Approximate values from a learned model for known or invented materials (not first-principles results):

When Ta2TeS3 in P21/m is calculated with ML-r2SCAN, the estimated E_g is 0.00 eV.

When a Sb_i center in Al4Sb3As in P-43m is calculated with ML-r2SCAN+rVV10 with HSE06 band edges (remark: further charges may be stable), the ε(0/-) − E_v is 0.96 eV.

We ran ML-r2SCAN, quasi-harmonic to first order on Cd3ZnSe4 in I-42m and found that its direction-averaged linear expansion coefficient α_L(300 K) computed with the r2SCAN functional is 5.5 ppm/°C.

When amorphous 49GeO2–45SiO2–6BaO (mol%) is calculated with ML-r2SCAN+rVV10 (remark: a learned potential made the glass), the mass density is 3.22 g cm⁻³.